Every entry in this file is a machine-learned estimate of what the listed functional would return, not a calculated or measured result. Some random noise has been added.

As for a Pd–As defect pair (Pd$_{La}$–As$_{O}$) in hexagonal La$_2$O$_3$, the E$_{bind}$ (neutral pair from neutral constituents, isolated defects minus complex) with estimated HSE06 comes out at about 1.2 eV.
For the P_Se substitutional defect immediately neighbouring a single Mn adatom in 1L-WSe2, the binding energy (energy released when two neutral defects form a neutral pair) expected from estimated HSE06 is 2.4 eV.
For Y on Ga's site next to interstitial N in InGaZnO4 (P2/m, an ordered alloy), the pairing energy (energy released on pairing) for neutral defects expected from estimated HSE06 is 0.2 eV.
Here the binding energy (positive if they attract) (between neutral defects) for the (Cu$_\text{Hf}$ + V$_\text{Hf}$) complex in hafnium zirconium oxide HfZrO$_{4}$ (Pc, no. 7, ordered alloy) is given by estimated HSE06 as 0.0 eV.
Evaluating the association energy (positive = bound) for neutral defects for F on S's site next to interstitial Ti in 2H-MoS2 (P63/mmc) with estimated HSE06 gives about 1.3 eV.
What does estimated HSE06 give for the pair binding energy for neutral pair from neutral constituents (energy released on pairing) of a vacancy of B next to Cl on N's site in BN (F-43m)? 8.2 eV.
At the estimated HSE06 level, the E_b for neutral defects (positive = bound) for scandium at the zinc position adjacent to the tantalum interstitial in ZnTe (zinc telluride) (F-43m) is about 1.3 eV.
